Machine-learning estimates, not calculations

At the surrogate r²SCAN+rVV10 level, an AlP(110) (F-43m)/NdRhO3(100) (Pnma) junction shows a work of separation of 2.5 J/m2.
According to surrogate r²SCAN+rVV10, P63/mmc Ti3Al(20-21) on P63/mmc Ta2AlC(0001) has a work of separation of 5.12 J/m2.
At the surrogate r²SCAN+rVV10 level, a Ru2Si(010) (Pnma)/WB2(0001) (P63/mmc) junction shows a work of separation of 5.74 J/m2.
At the surrogate r²SCAN+rVV10 level, a NbB(010) (Cmcm)/MgF2(101) (P42/mnm) junction (remark: this method failed a lab check: work of separation) shows a work of separation of 0.92 J/m2.
At the surrogate r²SCAN+rVV10 level, a film of Zn(0001) on B-ended TiB2(0001) (aluminium diboride structure) (remark: this method has passed no lab check, and failed one on pairs that react) shows a work of separation of 2.53 J/m2.
At the surrogate r²SCAN+rVV10 level, P6/mmm YCu5(10-10) on Pm-3n W(100) shows a work of separation of 3.88 J/m2.
At the surrogate r²SCAN+rVV10 level, Pnma Pt2Ge3(001) on Fm-3m AgBr(111) (remark: this method failed a lab check: work of separation) shows a work of separation of 0.85 J/m2.
According to surrogate r²SCAN+rVV10, a Mo(100) (Im-3m)/BP(100) (F-43m) junction (remark: this method failed a lab check: work of separation) has a work of separation of 5 J/m2.
At the surrogate r²SCAN+rVV10 level, P63/mmc InSe(0001) on R-3m RbSmO2(0001) shows a work of separation of 0.27 J/m2.
According to surrogate r²SCAN+rVV10, an Y4C5(010) (Pbam)/KCl(100) (Fm-3m) junction (remark: this method failed a lab check: work of separation) has a work of separation of 0.53 J/m2.
At the surrogate r²SCAN+rVV10 level, a MoP2(010) (Cmc21)/Ba2ZnAs2(110) (Ibam) junction (remark: this method failed a lab check: work of separation) shows a work of separation of 0.83 J/m2.
According to surrogate r²SCAN+rVV10, a LaYO3(001) (Pnma)/Ag2SO4(011) (Fddd) junction has a work of separation of 1.26 J/m2.
At the surrogate r²SCAN+rVV10 level, a GeO2(110) (P42/mnm)/SrBiO3(10-1) (P21/c) junction shows a work of separation of 2.04 J/m2.
At the surrogate r²SCAN+rVV10 level, a TaN(10-11) (P-62m)/YTaO4(001) (P2/c) junction (remark: this method failed a lab check: work of separation) shows a work of separation of 1.91 J/m2.
At the surrogate r²SCAN+rVV10 level, a film of Ce(111) on W-ended WC(0001) (tungsten carbide structure) (remark: this method has passed no lab check, and failed one on pairs that react) shows a work of separation of 3.58 J/m2.
At the surrogate r²SCAN+rVV10 level, an AgAlTe2(110) (I-42d)/PtO2(010) (Pnnm) junction shows a work of separation of 1.58 J/m2.
At the surrogate r²SCAN+rVV10 level, a LaH2(110) (Fm-3m)/ZrIr3(100) (Pm-3m) junction shows a work of separation of 2.94 J/m2.
According to surrogate r²SCAN+rVV10, Pna21 BeSiN2(100) on R-3 CaSnO3(0001) has a work of separation of 2.17 J/m2.
At the surrogate r²SCAN+rVV10 level, a CoPt(100) (P4/mmm)/BaAg2(011) (Imma) junction shows a work of separation of 2.25 J/m2.
According to surrogate r²SCAN+rVV10, a Cu2ZnSiTe4(110) (I-42m)/C(110) (Fd-3m) junction has a work of separation of 1.1 J/m2.
According to surrogate r²SCAN+rVV10, an YGe3(010) (Cmcm)/ZrTe(10-11) (P-6m2) junction has a work of separation of 2.42 J/m2.
At the surrogate r²SCAN+rVV10 level, a film of Zn(0001) on Sr-ended SrHfO3(101) (orthorhombic perovskite structure) (remark: this method failed a lab check: a work of adhesion's change between two substrates) shows a work of separation of 0.91 J/m2.
According to surrogate r²SCAN+rVV10, a TiSi(110) (Pnma)/ZrGe(001) (Pnma) junction has a work of separation of 2.57 J/m2.
At the surrogate r²SCAN+rVV10 level, a BaAg2(011) (Imma)/Mo3B2(100) (P4/mbm) junction shows a work of separation of 2.13 J/m2.
At the surrogate r²SCAN+rVV10 level, Pm-3m Ti3InN(111) on P-3m1 La2O3(0001) (remark: this method failed a lab check: work of separation) shows a work of separation of 1.84 J/m2.
According to surrogate r²SCAN+rVV10, a Ti5Al2C3(0001) (R-3m)/InGaP2(112) (P-4m2) [zincblende (110)] junction (remark: this method failed a lab check: work of separation) has a work of separation of 3.07 J/m2.
According to surrogate r²SCAN+rVV10, a ScAl3(111) (Pm-3m)/ScSb(100) (Fm-3m) junction has a work of separation of 1.46 J/m2.
At the surrogate r²SCAN+rVV10 level, P6/mmm YbSi2(10-11) on Fd-3m PrPt2(110) shows a work of separation of 2.89 J/m2.
At the surrogate r²SCAN+rVV10 level, an Ir(111) (Fm-3m)/Er2O2Se(0001) (P-3m1) junction (remark: this method failed a lab check: work of separation) shows a work of separation of 1.56 J/m2.
According to surrogate r²SCAN+rVV10, a CdO(100) (Fm-3m)/AgTcO4(001) (I41/a) junction has a work of separation of 0.55 J/m2.
According to surrogate r²SCAN+rVV10, Fm-3m HoS(100) on Pm-3m TbHg(100) has a work of separation of 1.96 J/m2.
At the surrogate r²SCAN+rVV10 level, a PdHg(101) (P4/mmm)/Ag2F(10-10) (P-3m1) junction shows a work of separation of 1.38 J/m2.